ML estimates for materials that may not exist (not simulated directly).

an ML model of the study of a defect (r2SCAN, against HSE06's band edges) gives a chlorine atom occupying an oxygen lattice site in magnesium orthosilicate (Mg2SiO4) in Pnma (remark: further charges may be stable) a ΔEf of the defect at midgap under optimal growth conditions for its formation of 1.74 eV.
ML-HSE06 predicts that a (100) slab of Sr3Ti2O7 in I4/mmm (from the bulk band edges) has a VBM depth below vacuum of 5.49 eV.
an ML model of the bands' velocities (r2SCAN, with PBEsol's spin-orbit correction) predicts that Cs3La9Sc2BiTe13 in P6_3/mmc has a r2SCAN plasma frequency of 1.81 eV.
ML-r2SCAN+rVV10 predicts that C13H16Ru in P-1 has a hole effective mass mh* of 16.9 m_0.
ML-r2SCAN+rVV10 predicts that melt-quenched amorphous Si0.68Ge0.21Na0.11Ox (remark: a learned potential made the glass) has a density of 2.63 g/cc.
ML-r2SCAN+U predicts that RbZnFe2(PO4)3 in P2_12_12_1 has a hole effective mass mh* of 12.1 m_0.
ML-r2SCAN+rVV10 gives melt-quenched amorphous Ti0.37Zr0.32Ta0.26Lu0.05Ox (remark: a learned potential made the glass) a Young's modulus of 117 GPa.
ML-r²SCAN gives Zr5U2 in P1 a formation energy per atom of 0.08 eV/atom.
ML-HSE06 predicts that the (102) surface of MgHg2CdS4 in I-42m (from the bulk band edges) has a VBM depth below vacuum of 6.62 eV.
ML-r2SCAN+rVV10 predicts that a film of bcc Cs (110) on rhombohedral YI3 (0001) (remark: this method failed a lab check) has a work of separation of 0.44 J/m2.
ML-r2SCAN+rVV10 with HSE06 band edges predicts that fcc Rh (100) on top of hexagonal InN (11-20) (remark: this method failed a lab check) has an Ec − EF at the interface of -0.64 eV.
ML-HSE06 predicts that a (10-14) slab of LiSiBO4 in R3 (from the bulk band edges) has a VBM depth below vacuum of 9.06 eV.